# Learned estimates of DFT results for real and hypothetical materials (not simulated directly)

* amorphous Si79Fe21 oxynitride with 20% N: ML-r²SCAN+rVV10 (remark: a learned potential made the glass) dens. 2.84 g/cc
* amorphous titanium-tungsten-zirconium (50 at.% Ti, 33 at.% W and 17 at.% Zr): ML-r²SCAN (remark: a learned potential made the glass) dens. 9.33 g/cc
* amorphous In-Zn-Ba-Ge-O (cation ratio In:Zn:Ba:Ge = 58:24:12:6): ML-r²SCAN+rVV10 (remark: a learned potential made the glass) dens. 6.27 g/cc
* amorphous zirconium-yttrium-titanium-copper (44 at.% Zr, 23 at.% Y, 20 at.% Ti and 13 at.% Cu): ML-r²SCAN (remark: a learned potential made the glass) dens. 5.75 g/cc